Machine-learning estimates, not calculations

{"formula": "Al (100)/MgSb2O6 (001)", "xc": "ML-r²SCAN+rVV10", "remark": "this method failed a lab check: work of separation", "separation work [J/m2]": 4.61}
{"formula": "Im-3m Nb(110) on P63/mmc WSe2(0001)", "xc": "ML-r²SCAN+rVV10", "remark": "this method failed a lab check: work of separation", "separation work [J/m2]": 1.3}
{"formula": "Nb3Au (111)/monoclinic MoTe2 (001)", "xc": "ML-r²SCAN+rVV10", "separation work [J/m2]": 1.98}
{"formula": "HfMo2 (100)/tetragonal GeO2 (101)", "xc": "ML-r²SCAN+rVV10", "remark": "this method failed a lab check: work of separation", "separation work [J/m2]": 3.92}
{"formula": "P4/nmm CaHBr(001) on I4/mcm SrS2(112)", "xc": "ML-r²SCAN+rVV10", "separation work [J/m2]": 0.26}
{"formula": "MoC (10-10)/AlInP2 (001) [zincblende (100)]", "xc": "ML-r²SCAN+rVV10", "remark": "this method failed a lab check: work of separation", "separation work [J/m2]": 1.5}
{"formula": "P21/m TiS3(001) on Fd-3m ZnGa2O4(110)", "xc": "ML-r²SCAN+rVV10", "separation work [J/m2]": 0.36}
{"formula": "Li (100)/TiTe2 (0001)", "xc": "ML-r²SCAN+rVV10", "separation work [J/m2]": 1.56}
{"formula": "SrNbO3 (010)/ZnGa2O4 (100)", "xc": "ML-r²SCAN+rVV10", "remark": "this method failed a lab check: work of separation", "separation work [J/m2]": 3.29}
{"formula": "YGe (001)/AlInN2 (010) [wurtzite (10-10)]", "xc": "ML-r²SCAN+rVV10", "remark": "this method failed a lab check: work of separation", "separation work [J/m2]": 2.7}
{"formula": "ScSi (111)/Zn2SnO4 (100) [spinel (110)]", "xc": "ML-r²SCAN+rVV10", "remark": "this method failed a lab check: work of separation", "separation work [J/m2]": 2.43}
{"formula": "Hf2S (10-12)/Zr2Si (101)", "xc": "ML-r²SCAN+rVV10", "separation work [J/m2]": 3.31}
{"formula": "HfSi2 (010)/ZnSe (100)", "xc": "ML-r²SCAN+rVV10", "remark": "this method failed a lab check: work of separation", "separation work [J/m2]": 1.69}
{"formula": "HoTl (100)/GaP (110)", "xc": "ML-r²SCAN+rVV10", "remark": "this method failed a lab check: work of separation", "separation work [J/m2]": 2.28}
{"formula": "MgB9N (0001)/AlAsO4 (0001)", "xc": "ML-r²SCAN+rVV10", "separation work [J/m2]": 1.76}
{"formula": "YGe (001)/SrCuAs (0001)", "xc": "ML-r²SCAN+rVV10", "remark": "this method failed a lab check: work of separation", "separation work [J/m2]": 1.15}